Estimates for ideal, clean interfaces

ML-estimated r²SCAN+rVV10 run on Ru(0001) grown on CaSb2O6(10-11) (remark: this method failed a lab check: work of separation) finished: work of separation = 1.74 J/m²
ML-estimated r²SCAN+rVV10 run on monoclinic MoTe2(001) grown on BAs(110) (remark: this method failed a lab check: work of separation) finished: work of separation = 0.28 J/m²
ML-estimated r²SCAN+rVV10 run on CoSn(10-10) grown on Pt3Ge(211) finished: work of separation = 3.2 J/m²
ML-estimated r²SCAN+rVV10 run on corundum-structured Al2O3(11−20) with an Au(001) overlayer (remark: this method failed a lab check: a work of adhesion's change between two substrates) finished: work of separation = 0.76 J/m²
ML-estimated r²SCAN+rVV10 run on V8N(110) grown on Ba3P4(110) (remark: this method failed a lab check: work of separation) finished: work of separation = 2.77 J/m²
ML-estimated r²SCAN+rVV10 run on WB(110) with a Sb(0001) overlayer (remark: this method has passed no lab check, and failed one on pairs that react) finished: work of separation = 1.04 J/m²
ML-estimated r²SCAN+rVV10 run on rock-salt NbN(100) grown on LaSe(100) finished: work of separation = 1.25 J/m²
ML-estimated r²SCAN+rVV10 run on Cmcm YGe(001) on I41/amd YSi2(001) finished: work of separation = 1.68 J/m²
ML-estimated r²SCAN+rVV10 run on CuBr(110) grown on CuInSe2(110) finished: work of separation = 0.67 J/m²
ML-estimated r²SCAN+rVV10 run on MgPd(100) grown on Ti8Se3(20-1) finished: work of separation = 4 J/m²
ML-estimated r²SCAN+rVV10 run on ScPO4(110) grown on MgTiO3(01-12) finished: work of separation = 0.91 J/m²
ML-estimated r²SCAN+rVV10 run on Al(100) grown on ZnCN2(100) (remark: this method failed a lab check: work of separation) finished: work of separation = 0.52 J/m²